orthorhombic RbBa<sub>2</sub>GaTe<sub>4</sub> (Pnma) | ML-r²SCAN+rVV10 and r²SCAN | elastic tensor component C<sub>13</sub> 18 GPa
B₄CuHf₄ (C2/m) | ML-r2SCAN meta-GGA | elastic tensor component C<sub>13</sub> 99 GPa